Estimated by a model fitted to DFT

## wurtzite aluminum nitride (P63mc, No. 186), Ag_Al-C_N pair
surrogate HSE06 hybrid DFT results
remark: shallow levels aren't counted
transition level (4+/3+) above Ev: 0.64 eV

## monoclinic HfO2 (P21/c), interstitial C next to interstitial Li
ML-predicted HSE06 hybrid DFT results
association energy (neutral pair from neutral constituents, positive if bound): 2.52 eV

## TiO2 (I41/amd), Fe migration by the vacancy mechanism, anatase, on Ti's site, paired with a vacancy of Ti, charge -5
ML-estimated HSE06 hybrid DFT results
migration barrier: 2.06 eV

## C (carbon) (Fd-3m, No. 227), N_C-Li_i pair
estimated HSE06 hybrid DFT results
association energy (neutral pair from neutral constituents, positive if bound): 3.65 eV

## InGaZnO4 (IGZO) (P2/m, No. 10), Hf_Zn-Sn_In pair, an ordered alloy
surrogate HSE06 hybrid DFT results
association energy (neutral pair from neutral constituents, positive if bound): -0.5 eV

## zinc-blende GaAs (F-43m), Mg on Ga's site next to Mg on Ga's site
estimated HSE06 hybrid DFT results
association energy (Mg_Ga (q = -1) + Mg_Ga (q = -1) + h⁺ → (Mg_Ga-Mg_Ga) (q = -1), positive if bound): -0.05 eV

## 2H-tungsten diselenide (P63/mmc, No. 194), Be_W-Hf_W pair
surrogate HSE06 hybrid DFT results
remark: shallow levels aren't counted
double acceptor level (-/2-) above Ev: 0.71 eV

## wurtzite GaN (P63mc), C on N's site next to Nb on Ga's site
surrogate HSE06 hybrid DFT results
association energy (neutral pair from neutral constituents, positive if bound): 2.71 eV

## β-silicon nitride (P63/m, No. 176), La_Si-Sn_Si pair
ML-estimated HSE06 hybrid DFT results
association energy (La_Si (q = -1) + Sn_Si (q = 0) → (La_Si-Sn_Si) (q = -1), positive if bound): -0.04 eV

## monoclinic zirconium oxide (P21/c, No. 14), Ti_Zr-Zr_O pair
ML-HSE06 hybrid DFT results
remark: shallow levels aren't counted
donor level (+/0) above Ev: 3.75 eV

## 4H-silicon carbide, V_Si-K_i pair
ML-estimated HSE06 hybrid DFT results
association energy (V_Si (q = 0) + K_i (q = +1) → (V_Si-K_i) (q = +1), positive if bound): 1.06 eV

## alpha-quartz silicon dioxide (P3221, No. 154), Ca_Si-Na_i pair
estimated HSE06 hybrid DFT results
association energy (Ca_Si (q = 0) + Na_i (q = +1) → (Ca_Si-Na_i) (q = +1), positive if bound): 1.09 eV

## HfSiO4 (hafnium orthosilicate) (I41/amd, No. 141), Ge_Si-Y_Hf pair
ML-predicted HSE06 hybrid DFT results
remark: shallow levels aren't counted
transition level (-/3-) below Ec: 1.08 eV

## h-BN (P63/mmc), B on N's site next to Y on B's site
ML-predicted HSE06 hybrid DFT results
remark: shallow levels aren't counted
double donor level (2+/+) above Ev: 0.93 eV

## 3C-gallium(III) phosphide, Mo_Ga-W_Ga pair
estimated HSE06 hybrid DFT results
association energy (Mo_Ga (q = 0) + W_Ga (q = 0) → (Mo_Ga-W_Ga) (q = 0), positive if bound): 0.58 eV

## cubic BAs (F-43m), N on As's site next to Nb on B's site
estimated HSE06 hybrid DFT results
remark: shallow levels aren't counted
donor level (+/0) above Ev: 0.89 eV

## wurtzite BeO (P63mc), As on O's site next to Si on Be's site
surrogate HSE06 hybrid DFT results
association energy (As_O (q = -1) + Si_Be (q = +2) → (As_O-Si_Be) (q = +1), positive if bound): 2.89 eV

## cubic indium(III) phosphide (F-43m, No. 216), F_P-Ga_P pair
ML-predicted HSE06 hybrid DFT results
association energy (Fermi energy at the valence band edge, positive if bound): -0.14 eV

## B4 zinc(II) oxide, Na_Zn-Re_Zn pair
estimated HSE06 hybrid DFT results
association energy (Fermi energy at the valence band edge, positive if bound): 1.39 eV

## quartz-type germanium oxide, complex of a Mn interstitial and a vanadium interstitial
ML-estimated HSE06 hybrid DFT results
association energy (Fermi level at the host's own trapped hole's level, positive if bound): -1.67 eV

## diamond cubic silicon (Fd-3m, No. 227), V_Si-Co_i pair
ML-estimated HSE06 hybrid DFT results
remark: shallow levels aren't counted
double acceptor level (-/2-) above Ev: 1.11 eV

## α-aluminium oxide (R-3c, No. 167), V_O-Fe_i pair
ML-predicted HSE06 hybrid DFT results
association energy (neutral pair from neutral constituents, positive if bound): 1.22 eV

## zircon-type ZrSiO4, Ge_Si-H_i pair
ML-HSE06 hybrid DFT results
association energy (neutral pair from neutral constituents, positive if bound): 0.76 eV

## monoclinic gallia, As_O-V_O pair
ML-HSE06 hybrid DFT results
remark: shallow levels aren't counted
transition level (7+/5+) above Ev: 0.45 eV